Surrogate-model predictions

wurtzite GaN, As_N-Y_Ga complex by ML-estimated HSE06 (remark: shallow levels aren't counted) → thermodynamic charge transition level (+2/+1) from the valence band 0.12 eV
wurtzite AlN, Ga occupying one Al site and substitutional Ga on the N site on neighbouring sites by estimated HSE06 (remark: shallow levels aren't counted) → 0/-1 charge-state transition energy above the VBM 3.52 eV